Surrogate-model predictions

At the ML-estimated r²SCAN+rVV10 level, orthorhombic barium germanate (001) covered by monoclinic Pt₃Si(11-1) (remark: this method failed a lab check: work of separation) shows a work of separation per unit area of 1.29 J m-2. At the ML-estimated r²SCAN+rVV10 level, hexagonal calcium monophosphide (10-10) covered by tetragonal tetrapalladium sulfide (110) (remark: this method failed a lab check: work of separation) shows a work of separation per unit area of 2.77 J m-2. At the ML-estimated r²SCAN+rVV10 level, hexagonal titanium(10-11) covered by fcc silver(110) shows a work of separation per unit area of 3.06 J m-2. According to ML-estimated r²SCAN+rVV10, triclinic Te₃SeO₈(001) covered by tetragonal pentavanadium trisilicide (101) (remark: this method failed a lab check: work of separation) has a work of separation per unit area of 3.52 J m-2.